Surrogate-model predictions

According to ML-predicted r2SCAN+rVV10, the Sn(100)/Si-terminated RuSi(111) interface (remark: this method has passed no lab check, and failed one on pairs that react) has a work of separation of 1.6 J/m².
According to ML-predicted r2SCAN+rVV10, the Ce(111)/TiSi(210) interface (remark: this method has passed no lab check, and failed one on pairs that react) has a work of separation of 2.5 J/m².
At the ML-predicted r2SCAN+rVV10 level, CsCl-type ThTe(110)/monoclinic Sr2B2O5(001) (remark: this method failed a lab check: work of separation) shows a work of separation of 1.3 J/m².
At the ML-predicted r2SCAN+rVV10 level, the AgMg(110)/PbF2(111) interface (remark: this method failed a lab check: a work of adhesion's change between two substrates) shows a work of separation of 1 J/m².
According to ML-predicted r2SCAN+rVV10, Pnma SrCO3(100) on P63/mmc BN(0001) has a work of separation of 0.4 J/m².
According to ML-predicted r2SCAN+rVV10, orthorhombic Ta3S2(010)/B2 YAg(100) has a work of separation of 2.4 J/m².
According to ML-predicted r2SCAN+rVV10, hexagonal Zr5Al3C(10-10)/cubic K2SiF6(110) (remark: this method failed a lab check: work of separation) has a work of separation of 0.6 J/m².
According to ML-predicted r2SCAN+rVV10, tetragonal PbClF(001)/monoclinic LaVO4(010) has a work of separation of 0.5 J/m².